Predictions of a model fitted to DFT for known or invented materials:

[ML-r2SCAN and r2SCAN+rVV10] K2Al5Ga5Se16 (space group #111): highest polar longitudinal frequency = 424 cm-1
[ML-r2SCAN shifted to the HSE06 gap] K2SrCaTl2F8 (space group #2): Abbe number = 36